YZr4Zn5Ni14 in #164
functional: ML-r2SCAN meta-GGA
interband ε2 (0.5 eV): 91

PtMn11Se16 in #2
functional: ML-r2SCAN+U
Debye temperature: 242 K